crystal & space group & functional & remark & result \\
\hline
film of RuO2 (110) [P4_2/mnm] on MgO2H2 (0001) [P-3m1] & - & ML-r²SCAN+rVV10 & this method failed a lab check & work of separation 0.43 J/m² \\
CuReN2 (10-13) & P6_3/mmc & ML-r²SCAN & - & surface energy 2.22 J/m² \\